amorphous Ga13Ge34Te42Se11 (at.%) was studied in ML-r²SCAN+D3 (remark: a learned potential made the glass), where its form. energy equals -0.09 eV/atom.

amorphous Ge16As3Te81 (at.%) was studied in ML-r²SCAN+D3 (remark: a learned potential made the glass), where its form. energy equals 0.09 eV/atom.

Within ML-r2SCAN meta-GGA, amorphous Al61Sb39 oxynitride with 12% N (remark: a learned potential made the glass) is found to have a form. energy of -2.33 eV/atom.

Within ML-r2SCAN meta-GGA, amorphous La42Si40Al18 oxynitride with 37% N (remark: a learned potential made the glass) is found to have a form. energy of -2.59 eV/atom.

Within ML-r²SCAN+D3, amorphous Si14P12S74 (at.%) (remark: a learned potential made the glass) is found to have a form. energy of -0.35 eV/atom.

amorphous (SiO2)0.592(Ta2O5)0.282(Y2O3)0.127 was studied in ML-r2SCAN meta-GGA (remark: a learned potential made the glass), where its form. energy equals -3.08 eV/atom.

Within ML-r²SCAN+D3, amorphous Ga8Ge31Se61 (at.%) (remark: a learned potential made the glass) is found to have a form. energy of -0.26 eV/atom.

amorphous As72Al17Y11 oxynitride with 36% N was studied in ML-r2SCAN meta-GGA (remark: a learned potential made the glass), where its form. energy equals -1.68 eV/atom.

amorphous (Y2O3)0.504(MgO)0.391(SiO2)0.105 was studied in ML-r2SCAN meta-GGA (remark: a learned potential made the glass), where its form. energy equals -3.40 eV/atom.

amorphous Ta44Si36La20 oxynitride with 39% N was studied in ML-r2SCAN meta-GGA (remark: a learned potential made the glass), where its form. energy equals -2.31 eV/atom.

Within ML-r2SCAN meta-GGA, amorphous (SrO)0.59(SiO2)0.32(MgO)0.09 (remark: a learned potential made the glass) is found to have a form. energy of -3.16 eV/atom.

Within ML-r2SCAN meta-GGA, amorphous Si88Ta8Al4 oxide (remark: a learned potential made the glass) is found to have a form. energy of -2.92 eV/atom.

Within ML-r2SCAN meta-GGA, amorphous Te0.95Sc0.05O1.071N0.603 (remark: a learned potential made the glass) is found to have a form. energy of -1.07 eV/atom.

amorphous Al0.51Si0.49O0.909N0.557 was studied in ML-r2SCAN meta-GGA (remark: a learned potential made the glass), where its form. energy equals -2.23 eV/atom.

amorphous Si68La27Ta5 oxide was studied in ML-r2SCAN meta-GGA (remark: a learned potential made the glass), where its form. energy equals -3.14 eV/atom.

Within ML-r2SCAN meta-GGA, amorphous Mg53As33Al14 oxynitride with 31% N (remark: a learned potential made the glass) is found to have a form. energy of -2.07 eV/atom.